1. Zr<sub>3</sub>CaLa<sub>2</sub>Ba<sub>2</sub>O<sub>12</sub> (#1), (100) slab: ML-r²SCAN surface energy per unit area 1.1 J m-2
2. Al<sub>12</sub>CoMn (#38): ML-r²SCAN predicted bandgap energy 0.0 eV